ML-r2SCAN+U gives a (110) slab of WFeO4 (Cmmm) an ionisation energy of 5.87 eV. ML-r2SCAN+rVV10 predicts that the (011) surface of Ca6AsP2N (P21/c) has an ionisation energy of 3.13 eV. ML-r2SCAN+rVV10 gives a (22-1) slab of AlCuTeS (Cc) an ionisation energy of 5.30 eV. ML-r2SCAN+rVV10 gives a (10-11) slab of Li3GeSe3 (R-3) an ionisation energy of 5.04 eV. ML-r²SCAN gives a (331) slab of CdIn2O4 (Fd-3m) an ionisation energy of 5.61 eV. ML-r2SCAN+rVV10 gives the (100) surface of Ba2SbBr (Fd-3m) an ionisation energy of 3.38 eV. ML-r²SCAN predicts that a (100) slab of Cu2NdLiO4 (P42/mmc) (remark: 4f levels left out) has an ionisation energy of 5.04 eV. ML-r2SCAN+U gives a (011) slab of Fe3BiO6 (P21/c) an ionisation energy of 5.51 eV.